Learned estimates of DFT results for possibly hypothetical materials (not simulated directly).

an Ir(111) contact to single-layer HfSe2 was studied in ML-r2SCAN+rVV10, where its rigid work of separation equals 1.15 J m-2.

Within ML-r2SCAN+rVV10, ordered Ba4As2.5Sb0.5 (I-4, No. 82) is found to have a heat of formation of -1.36 eV atom⁻¹.

A substitutional N impurity in Se (P3_121, No. 152) was studied in ML-r2SCAN+rVV10 with HSE06 band edges (remark: further charges may be stable), where its acceptor ionization energy (0/−) equals 0.61 eV.

One tin and one strontium atom with their lattice sites swapped in Sr3C4Sn13 (Pm-3n, No. 223) (charge: 0) was studied in ML-DFT (r2SCAN), where its swap energy ΔE_swap for two nearby atoms equals 1.41 eV.

Within an ML model of the study of adsorption in HSE06+D4 (starting from r2SCAN's structures), a (100) slab of RhAlSi (rhodium aluminum silicide) (P2_1/m, No. 11) is found to have an E_ads of CO (HSE06+D4) of -0.74 eV.

amorphous Ta92Hf4Si4 oxide was studied in ML-r2SCAN+rVV10 (remark: a learned potential made the glass), where its mass density equals 7.33 g/cm3.

A (010) slab of HgZn2S3 (mercury zinc sulfide) (Cmc2_1, No. 36) was studied in ML-DFT (r2SCAN), where its specific surface energy equals 0.37 J m-2.

Within ML-DFT (r2SCAN), La2CrPdTi2O2 (P-4m2, No. 115) is found to have a predicted Eg of 0.00 eV.